Learned estimates of DFT results for possibly hypothetical materials (not simulated directly):

## grossite CaAl₄O₇(111̄)/cubic BaSnO₃(110) interface
ML-r2SCAN+rVV10 with HSE06 band edges results
Ev(film) - Ev(substrate): 0.12 eV